Ce(HPO3)2 (P-3m1) was studied in ML-r²SCAN+rVV10, where its hole mass equals 2.3 m_e.

Ta17Zn12.5Ti5.2O65.3 glass was studied in ML-r²SCAN+rVV10 (remark: a learned potential made the glass), where its formation energy equals -2.7 eV/atom.

Within ML-r2SCAN, ZrTi2Nb3Pb3C (#38) is found to have a shear modulus of 60 GPa.

Within ML-r²SCANh, Zn7Cu16SbO32 (#215) is found to have an energy of formation of -0.9 eV/atom.

The (10-1) surface of Au2BiP2 (C2/m) was studied in ML-r2SCAN, where its work function equals 4.7 eV.

Within ML-r2SCAN, the interface between crystalline Al3MoN4 and a-HfSiO4, with 4.5 interfacial O atoms per nm² (remark: a learned potential made the glass) is found to have a unrelaxed work of separation of 3.4 J/m².

Within ML-r2SCAN, the interface between CoMn and a-HfO2 (remark: a learned potential made the glass; this method failed a lab check) is found to have an effective work function of 4.2 eV.

Ta23.1La4.3Al3.4O69.2 glass was studied in ML-r²SCAN with HSE06's shift (remark: a learned potential made the glass; this method failed a lab check), where its estimated Tauc gap equals 4.8 eV.

Within ML-r²SCAN+rVV10, double-layer V2Se (remark: this method failed a lab check) is found to have a work of separation of 0.49 J/m².

Within ML-r²SCAN+rVV10 with HSE06 band edges, Pmn21 Cu3AsS4(110) with a R-3m YOF(01-12) overlayer is found to have a valence offset (film less substrate) of -2.6 eV.

Within ML-LDA, Y2N(10-17) surface (#166) is found to have a work function of 3.0 eV.

Y19.8Hf9.2Al9.2O61.8 glass was studied in ML-r²SCAN+rVV10 (remark: a learned potential made the glass), where its density equals 5.9 g/cm³.

A dilute Fe solute in V (Pm-3n) was studied in ML-r2SCAN, where its heat of solution from its element equals -0.2 eV.

Within ML-r²SCAN+U on a learned potential's paths, hafnium diffusion via vacancies in HfV2O4 (#14) (ion charge: 2, path: the easiest) is found to have a migration barrier of 2.6 eV.

Within ML-DD-RSH-CAM, a substitutional antimony impurity at the germanium site in ZnGeP2 (ZGP) (#122) (remark: further charges may be stable) is found to have a transition level above valence band (+1/0) of 1.6 eV.

Within ML-r2SCAN, a neutral Sn vacancy in La2MgNb5Sn5 (P-1) (Sn-rich) is found to have a defect formation energy of 3.1 eV.